Surrogate-model predictions

ThRh3(111)/Pd(111) interface by ML-predicted r²SCAN+rVV10 -> work of separation (WoS) 3.77 J m⁻²
BiTaO4(010)/ZnO(10-10) interface by ML-predicted r²SCAN+rVV10 -> work of separation (WoS) 0.83 J m⁻²
Ti2C(111)/Yb(110) interface by ML-predicted r²SCAN+rVV10 -> work of separation (WoS) 2.18 J m⁻²
Mg(10-10)/Rb2PtC2(10-10) interface by ML-predicted r²SCAN+rVV10 (remark: this method failed a lab check: work of separation) -> work of separation (WoS) 0.45 J m⁻²
P63/mmc Be(10-11) on Pm-3m PaIr3(100) by ML-predicted r²SCAN+rVV10 -> work of separation (WoS) 5.06 J m⁻²
SrSn(001)/Mo2GaC(10-10) interface by ML-predicted r²SCAN+rVV10 -> work of separation (WoS) 1.23 J m⁻²
WN(0001)/GaP(110) interface by ML-predicted r²SCAN+rVV10 (remark: this method failed a lab check: work of separation) -> work of separation (WoS) 3.38 J m⁻²
NaBr(100)/MoO3(100) interface by ML-predicted r²SCAN+rVV10 -> work of separation (WoS) 0.16 J m⁻²
HgCdTe2(112) [zincblende (110)]/cubic ZnS(110) interface by ML-predicted r²SCAN+rVV10 -> work of separation (WoS) 0.3 J m⁻²
NbO(110)/NbB(001) interface by ML-predicted r²SCAN+rVV10 -> work of separation (WoS) 3.36 J m⁻²
Ni(001) bonded to AlN(11−20) by ML-predicted r²SCAN+rVV10 (remark: this method failed its lab check) -> interfacial cleavage energy 2.48 J m⁻²
PtIn2(111)/Sc5Ge3(0001) interface by ML-predicted r²SCAN+rVV10 -> work of separation (WoS) 2.69 J m⁻²
Ta2C(0001)/NbTe2(20-1) interface by ML-predicted r²SCAN+rVV10 -> work of separation (WoS) 2.01 J m⁻²
CrB(021)/TaB(001) interface by ML-predicted r²SCAN+rVV10 -> work of separation (WoS) 5.41 J m⁻²
MoB2(10-11)/TiC(100) interface by ML-predicted r²SCAN+rVV10 -> work of separation (WoS) 4.17 J m⁻²
Al(111)/VB(001) interface by ML-predicted r²SCAN+rVV10 -> work of separation (WoS) 3.79 J m⁻²
Pm-3m LiTl(110) on P-3m1 CaMg2Bi2(10-11) by ML-predicted r²SCAN+rVV10 (remark: this method failed a lab check: work of separation) -> work of separation (WoS) 0.66 J m⁻²
Ca(001) bonded to Sr-terminated SrZrO3(010) by ML-predicted r²SCAN+rVV10 (remark: this method failed a lab check: a work of adhesion's change between two substrates) -> interfacial cleavage energy 0.7 J m⁻²
Cu(110)/LaSF(101) interface by ML-predicted r²SCAN+rVV10 (remark: this method failed a lab check: work of separation) -> work of separation (WoS) 1.2 J m⁻²
Au(100)/Cs2PtCl6(111) interface by ML-predicted r²SCAN+rVV10 (remark: this method failed a lab check: work of separation) -> work of separation (WoS) 0.46 J m⁻²
Sc3InN(100)/Sb2Te3(0001) interface by ML-predicted r²SCAN+rVV10 (remark: this method failed a lab check: work of separation) -> work of separation (WoS) 2.02 J m⁻²
bcc W(111)/PdGa(111) interface by ML-predicted r²SCAN+rVV10 -> work of separation (WoS) 4.27 J m⁻²
Fe2B(101)/TaNi3(100) interface by ML-predicted r²SCAN+rVV10 -> work of separation (WoS) 4.35 J m⁻²
ZrC(100)/Ti5Si3(10-10) interface by ML-predicted r²SCAN+rVV10 -> work of separation (WoS) 3.09 J m⁻²
BaTiF6(10-10)/BaI2(100) interface by ML-predicted r²SCAN+rVV10 -> work of separation (WoS) 0.35 J m⁻²
YMg(110)/Ti2O(01-11) interface by ML-predicted r²SCAN+rVV10 -> work of separation (WoS) 2.26 J m⁻²
Zr5Al3C(10-10)/HfSi2(021) interface by ML-predicted r²SCAN+rVV10 -> work of separation (WoS) 3.12 J m⁻²
hexagonal La(0001)/Hf2Te(001) interface by ML-predicted r²SCAN+rVV10 -> work of separation (WoS) 1.66 J m⁻²
W2B(001)/MoSe2(0001) interface by ML-predicted r²SCAN+rVV10 (remark: this method failed a lab check: work of separation) -> work of separation (WoS) 1.7 J m⁻²
Ba3SnO(110)/Y2C(0001) interface by ML-predicted r²SCAN+rVV10 -> work of separation (WoS) 0.63 J m⁻²
MgPd(100)/NbAs2(20-1) interface by ML-predicted r²SCAN+rVV10 -> work of separation (WoS) 2.45 J m⁻²
P4/mmm TiAl(001) on P63mc BeO(11-20) by ML-predicted r²SCAN+rVV10 (remark: this method failed a lab check: work of separation) -> work of separation (WoS) 1.43 J m⁻²